Machine-learning estimates, not calculations

{"formula": "hexagonal La(0001)/rhombohedral Ga2O3(0001)", "xc": "surrogate r²SCAN+rVV10", "remark": "this method failed a lab check: work of separation", "ideal work of separation [J/m²]": 2.47}
{"formula": "C49-type HfSi2(111) covered by NiAl(110)", "xc": "surrogate r²SCAN+rVV10", "remark": "this method has passed no lab check, and failed one on pairs that react", "ideal work of separation [J/m²]": 2.61}
{"formula": "InGaAs2(112) [zincblende (110)]/SrF2(110)", "xc": "surrogate r²SCAN+rVV10", "ideal work of separation [J/m²]": 0.67}
{"formula": "TaIr3(110)/LaPt2(110)", "xc": "surrogate r²SCAN+rVV10", "ideal work of separation [J/m²]": 4.63}
{"formula": "Ta2N(10-10)/Tm2O2S(01-11)", "xc": "surrogate r²SCAN+rVV10", "remark": "this method failed a lab check: work of separation", "ideal work of separation [J/m²]": 2.36}
{"formula": "Mg2Ge(110)/MgRh2O4(110)", "xc": "surrogate r²SCAN+rVV10", "ideal work of separation [J/m²]": 3.4}
{"formula": "SiTe2(0001)/LaB6(111)", "xc": "surrogate r²SCAN+rVV10", "ideal work of separation [J/m²]": 0.76}
{"formula": "Zr3O(0001)/Na(100)", "xc": "surrogate r²SCAN+rVV10", "ideal work of separation [J/m²]": 1.18}